Estimates, from a fitted model

compound | ML-estimated Debye temperature [K]
Sr8Ga7.04Si38.96 [Pm-3n] | 424
EuAl2Cl8 | 187
RuS3 | 440
Mg0.92Zn0.08CdS2 | 270
SrAs3Pd5 | 238
ZnTiSb2Co2 | 331
DyOs4Sb12 | 264
CaZnSn2 | 240